Machine-learning estimates for possibly hypothetical materials:

* bilayer PtAlP2Se6: ML-r²SCAN+rVV10 (remark: this method failed a lab check) ideal work of separation 0.271 J m⁻²
* bilayer CrAgP2O6: ML-r²SCAN+rVV10 (remark: this method failed a lab check) ideal work of separation 0.355 J m⁻²
* bilayer 1T-Sn2GaS2: ML-r²SCAN+rVV10 (remark: this method failed a lab check) ideal work of separation 0.321 J m⁻²
* double-layer InS: ML-r²SCAN+rVV10 (remark: this method failed a lab check) ideal work of separation 0.244 J m⁻²